- In0.875Ga0.125As/MgS on GaAs(110): ML-HSE06+SOC predicted Eg(second layer) 4.60 eV
- InAs/AlAs0.3125P0.6875 on GaAs(001): ML-HSE06+SOC predicted Eg(second layer) 1.87 eV
- In0.875Al0.125As/InAs0.1875P0.8125 heterostructure (substrate: InAs(001)): ML-HSE06+SOC predicted Eg(second layer) 0.85 eV
- Al0.5Ga0.5As/Al0.375Ga0.625P0.5Sb0.5 heterostructure (substrate: Si0.75Ge0.25(001)): ML-HSE06+SOC predicted Eg(second layer) 0.98 eV
- GaAs0.5Sb0.5/In0.0625Ga0.9375As on In0.0625Ga0.9375As(001): ML-HSE06+SOC predicted Eg(second layer) 1.14 eV
- Al0.1875Ga0.8125As/Al0.75Ga0.25As0.625Sb0.375 heterostructure (substrate: AlAs(001)): ML-HSE06+SOC predicted Eg(second layer) 1.27 eV
- Al0.125Ga0.875As0.4375Sb0.5625/In0.1875Al0.6875Ga0.125As0.5625Sb0.4375 heterostructure (substrate: InP(001)): ML-HSE06+SOC predicted Eg(second layer) 1.52 eV
- In0.4375Al0.4375Ga0.125Sb/In0.75Al0.25As on GaAs(001): ML-HSE06+SOC predicted Eg(second layer) 0.95 eV